Every entry in this file is a machine-learned estimate of what the listed functional would return, not a calculated or measured result. Some random noise has been added.

We report the estimated HSE06 binding energy (neutral defects, positive means attraction) for the B-Cd pair (B_Ge–Cd_Ge) in α-germanium as 0.5 eV.
Going by estimated HSE06, the neutral-interstitial binding energy for interstitial Ni trapped by a dopant-vacancy complex of composition Sb4V in diamond cubic silicon (#227) should be 1.5 eV.
Within estimated HSE06, the binding energy of the complex (neutral pair from neutral constituents, positive if bound) for the Ca_{Ge}–As_{Ge} complex in zinc-blende SiGe (F-43m, ordered alloy structure) comes to 0.80 eV.
Our estimated HSE06 estimate of the Eb (> 0 is attractive) for neutral pair from neutral constituents for a S interstitial adjacent to a Pd interstitial (S_i–Pd_i) in zinc blende SiGe (F-43m, No. 216, ordered alloy) is about 0.5 eV.
For a defect pair of a substitutional Cu impurity and a vanadium interstitial in Ge, the estimated HSE06 binding energy E<sub>b</sub> (neutral defects, > 0 is attractive) is 2.4 eV.
Next is the Na–Nb complex (Na_i–Nb_i) in zincblende SiGe (an ordered alloy), where estimated HSE06 puts the binding energy (positive if bound) for neutral defects at 0.7 eV.
Note that the estimated HSE06 incremental binding energy (separate cluster and interstitial minus the combined complex, all neutral) for an interstitial Au atom attached to a dopant-vacancy complex of composition Sn4V in diamond-cubic germanium (No. 227) is 2.9 eV.
For substitutional tantalum on the silicon site paired with substitutional hydrogen on the germanium site in zinc-blende Si0.5Ge0.5 (alloy in an ordered configuration), the estimated HSE06 association energy (neutral defects, positive if bound) is 3.0 eV.
Note that the estimated HSE06 binding energy E_b for neutral pair from neutral constituents (> 0 is attractive) for the complex formed by substitutional O and an interstitial Ag atom in diamond cubic silicon (No. 227) is 2.2 eV.
When a cluster of three S and one Al substituted next to a vacancy in α-Ge is treated with estimated HSE06, the total association energy (energy released when the vacancy and all dopants come together, all species neutral) is 7.0 eV.
For reference, the estimated HSE06 full dissociation energy (cost of separating the cluster into a vacancy and individual dopants, all neutral) for a vacancy with one Bi and two Ga on neighbouring lattice sites in diamond cubic Si (Fd-3m) is 4.72 eV.
